Machine-learning estimates, not calculations

Crystal; Symmetry; System; Method; Remark; Result
zinc-blende SiGe; F-43m; nearest-neighbor Coᵢ–F_Si pair, modeled as an ordered alloy; ML-estimated HSE06 hybrid DFT; shallow levels aren't counted; E(0/-) - E_VBM 1 eV
monoclinic HfO2; P21/c; Mg on Hf's site next to interstitial O; estimated HSE06 hybrid DFT; shallow levels aren't counted; E(2-/4-) - E_VBM 3.04 eV
alpha-Al2O3; R-3c; Ca on Al's site next to Li on Al's site; surrogate HSE06 hybrid DFT; shallow levels aren't counted; E(+/0) - E_VBM 0.72 eV
rutile SnO2; P42/mnm; Nb on Sn's site next to Sc on Sn's site; ML-estimated HSE06 hybrid DFT; shallow levels aren't counted; E(+/0) - E_VBM 0.42 eV
zinc-blende gallium arsenide; F-43m; nearest-neighbor Cᵢ–Te_As pair; ML-estimated HSE06 hybrid DFT; shallow levels aren't counted; E(0/-) - E_VBM 1.29 eV
fluorite ceria; -; nearest-neighbor Feᵢ–Sn_Ce pair; ML-predicted HSE06 hybrid DFT; shallow levels aren't counted; E(3+/2+) - E_VBM 1.6 eV
4H-SiC; P63mc; Ru on Si's site next to interstitial H; ML-predicted HSE06 hybrid DFT; shallow levels aren't counted; E(3+/2+) - E_VBM 0.22 eV
monoclinic gallium oxide; -; nearest-neighbor Sr_Ga–C_O pair; surrogate HSE06 hybrid DFT; shallow levels aren't counted; E(0/-) - E_VBM 3.48 eV